A fitted model's guesses for possibly hypothetical materials.

Ag2 Al1 In1 Te4 in I-4, substitutional nitrogen on the tellurium site (NTe); ML-hybrid DFT (HSE06) (remark: further charges may be stable); (0/−) acceptor level above the valence band: 0.03 eV
Al1 B1 Ca1 O4 in Ccc2, substitutional beryllium on the boron site (BeB); ML-r2SCAN with HSE06 band edges (remark: further charges may be stable); (0/−) acceptor level above the valence band: 1.91 eV
CsCa(N3)3·H2O in P-1, N vacancy; ML-hybrid DFT (HSE06) (remark: further charges may be stable); (0/−) acceptor level above the valence band: 4.68 eV
BaCaIn6SiS13 in P1, Si on Ba's site; ML-hybrid DFT (HSE06) (remark: further charges may be stable); (0/−) acceptor level above the valence band: 2.44 eV
Ac3Zn3SbSi2O14 in P-1, Sb vacancy; ML-r2SCAN with HSE06 band edges (remark: further charges may be stable); (0/−) acceptor level above the valence band: 1.61 eV
As2 Be1 Si1 in I-42d, substitutional carbon on the arsenic site (CAs); ML-hybrid DFT (HSE06) (remark: further charges may be stable); (0/−) acceptor level above the valence band: 0.05 eV
RbSn2(PO4)3 in R-3, Al on Sn's site; ML-r2SCAN with HSE06 band edges (remark: further charges may be stable); (0/−) acceptor level above the valence band: 1.88 eV
O4 Sc1 V1 in I4_1/amd, substitutional gold on the scandium site (Au(Sc)); ML-r2SCAN with HSE06 band edges (remark: further charges may be stable); (0/−) acceptor level above the valence band: 2.43 eV